These calculated values have been blurred a little, so none is exact

{"compound": "α-Al2O3", "system": "F at a site normally held by O directly beside a vacancy on the O sublattice", "method": "approximate HSE06", "depth of the +3/+2 level below the CBM [eV]": 4.29}
{"compound": "2H-MoS2", "space_group": "P63/mmc", "system": "1NN complex of the S monovacancy with the P_S substitutional defect", "method": "approximate HSE06", "location of ε(0/-1) above the valence band edge [eV]": 0.05}
{"compound": "ZrSiO4", "space_group": "I41/amd", "system": "F_O–V_O complex [+3], zircon-type", "method": "approximate HSE06", "remark": "The r2SCAN search in 324 sites also met a path whose top is at only about 2.3 eV", "kinetic barrier to long-range diffusion (in all three dimensions) [eV]": 2.76}
{"compound": "wurtzite ZnO", "system": "Mg in place of one Zn atom paired with substitutional N on the O sublattice", "method": "approximate HSE06", "remark": "the host may rearrange around Mg_Zn–N_O(+3)", "position of the +3/0 level above the VBM [eV]": 0.37}